YBeBO4 [I-4], at 300 K | ML-DFT (r2SCAN) | k_L (no isotope scattering) 9.0 W/(m K)
CsIn5S8 [C2/m], temperature: 300 | ML-r²SCAN+rVV10 | lattice contribution to the thermal conductivity at 300 K (directional average, single isotope per element, r2SCAN + BTE) 0.78 W/(m K)
Ba₁₂Sc₂Cr₉InO₃₆ [Pm, monoclinic], 300 K | ML-r²SCAN+U | k_L (no isotope scattering) 1.80 W/(m K)
Cs₂Li₂PdGe₂Te₉ [P4₂/mcm, tetragonal] | ML-r²SCAN+rVV10 | lattice contribution to the thermal conductivity at 300 K (directional average, single isotope per element, r2SCAN + BTE) 0.47 W/(m K)